Properties predicted by machine learning for known or invented materials (not calculations):

[ML-r2SCAN with HSE06 band edges] interface between Cr3Ga and GaAs(110) (remark: this method failed a lab check): ΦBn = 0.52 eV
[ML-r2SCAN with HSE06 band edges] Hf5Sn3 on Si(111), with segregated Bi (remark: this method failed a lab check): ΦBn = 0.37 eV
[ML-r2SCAN with HSE06 band edges] Nb3Sb on AlP(001) (remark: this method failed a lab check): ΦBn = 0.60 eV
[ML-r2SCAN with HSE06 band edges] interface between HfRh3 and 6H-SiC(0001) (remark: this method failed a lab check): ΦBn = 1.22 eV
[ML-r2SCAN with HSE06 band edges] interface between Y3Ge5 and AlGaN2(10-10) (remark: this method failed a lab check): ΦBn = 1.79 eV
[ML-r2SCAN with HSE06 band edges] interface between HfNi2Ga and F-terminated diamond(001) (remark: this method failed a lab check): ΦBn = 0.68 eV
[ML-r2SCAN with HSE06 band edges] interface between YIr and Si(111), with segregated W (remark: this method failed a lab check): ΦBn = 0.35 eV
[ML-r2SCAN with HSE06 band edges] interface between CaSi2 and N-terminated diamond(001) (remark: this method failed a lab check): ΦBn = 3.25 eV
[ML-r2SCAN with HSE06 band edges] interface between ScPt3 and c-BN(001) (remark: this method failed a lab check): ΦBn = 3.53 eV
[ML-r2SCAN with HSE06 band edges] interface between ZrIr3 and GaAs(001) (remark: this method failed a lab check): ΦBn = 0.53 eV
[ML-r2SCAN with HSE06 band edges] interface between VIr and β-Ga2O3(100) (remark: this method failed a lab check): ΦBn = 0.41 eV
[ML-r2SCAN with HSE06 band edges] V3Rh on 6H-SiC(000-1) (remark: this method failed a lab check): ΦBn = 1.21 eV
[ML-r2SCAN with HSE06 band edges] Ti3Pt on ZnO(000-1) (remark: this method failed a lab check): ΦBn = 0.01 eV
[ML-r2SCAN with HSE06 band edges] interface between TiPdGe and Si(111) (remark: this method failed a lab check): ΦBn = 0.43 eV
[ML-r2SCAN with HSE06 band edges] interface between ScB2 and β-Ga2O3(001) (remark: this method failed a lab check): ΦBn = 0.02 eV
[ML-r2SCAN with HSE06 band edges] interface between NbB2 and SiGe(110) (remark: this method failed a lab check): ΦBn = 0.63 eV
[ML-r2SCAN with HSE06 band edges] interface between Zr3Co and ZnTe(001) (remark: this method failed a lab check): ΦBn = 1.12 eV
[ML-r2SCAN with HSE06 band edges] interface between NiP3 and ZnSe(110) (remark: this method failed a lab check): ΦBn = 1.17 eV
[ML-r2SCAN with HSE06 band edges] interface between Ti2N and ZnS(001) (remark: this method failed a lab check): ΦBn = 1.09 eV
[ML-r2SCAN with HSE06 band edges] interface between Fe3Pt and diamond(001) (remark: this method failed a lab check): ΦBn = 4.23 eV
[ML-r2SCAN with HSE06 band edges] interface between CrB and Ge(111) (remark: this method failed a lab check): ΦBn = 0.61 eV
[ML-r2SCAN with HSE06 band edges] interface between PtTe2 and O-terminated diamond(110) (remark: this method failed a lab check): ΦBn = 3.09 eV
[ML-r2SCAN with HSE06 band edges] interface between Hf3Ge2 and CdTe(110) (remark: this method failed a lab check): ΦBn = 0.01 eV
[ML-r2SCAN with HSE06 band edges] interface between Ti3Ga and O-terminated diamond(001) (remark: this method failed a lab check): ΦBn = 2.86 eV
[ML-r2SCAN with HSE06 band edges] interface between AuIn2 and GaN(000-1) (remark: this method failed a lab check): ΦBn = 1.82 eV
[ML-r2SCAN with HSE06 band edges] interface between Mo3S4 and β-Ga2O3(100) (remark: this method failed a lab check): ΦBn = 0.96 eV
[ML-r2SCAN with HSE06 band edges] Cu2As on SiGe(001) (remark: this method failed a lab check): ΦBn = 0.64 eV
[ML-r2SCAN with HSE06 band edges] ScPd3 on GaAs(110) (remark: this method failed a lab check): ΦBn = 0.57 eV
[ML-r2SCAN with HSE06 band edges] interface between FeB4 and Ge(111) (remark: this method failed a lab check): ΦBn = 0.64 eV
[ML-r2SCAN with HSE06 band edges] interface between Ni2P and AlGaN2(0001) (remark: this method failed a lab check): ΦBn = 2.14 eV
[ML-r2SCAN with HSE06 band edges] Be2Fe on β-Ga2O3(100) (remark: this method failed a lab check): ΦBn = -0.09 eV
[ML-r2SCAN with HSE06 band edges] interface between RuAl and SiGe(001) (remark: this method failed a lab check): ΦBn = 0.77 eV